Properties predicted by machine learning

When Mo₃Te₂Se₄ in No. 63 is calculated with ML-G0W0 with spin-orbit coupling, the estimated band gap is 1.04 eV.
We ran ML-r2SCAN+rVV10 on I4̄2d CuAlS₂(110) covered by Pnma ZrGe(110) (remark: this method failed a lab check) and found that its work of separation is 1.30 J/m².